Approximate values from a learned model for known or invented materials.

Task: estimate the ML-r²SCAN with HSE06's shift result for amorphous Ge15Zr10Te75 (remark: a learned potential made the glass; this method failed a lab check).
Answer: estimated Tauc gap 0.67 eV

Q: What does ML-r²SCAN+rVV10 give for the (0 0 1) surface plane of Li$_{6}$Na$_{2}$Ba$_{5}$B$_{2}$O$_{18}$ [I4$_{1}$/a, No. 88]?
A: The ionisation energy is 3.67 eV.